Values estimated by a neural network.

MgAu (P6/mmm) was studied in ML-r²SCAN, where its bandwidth of hyperbolic dispersion equals 0.00 eV.